{"formula": "La5Ga3Fe2Cu5Ge10", "sg": "I-4m2", "xc": "ML-r²SCAN", "interband imaginary permittivity ε″ at 0.75 eV": 41}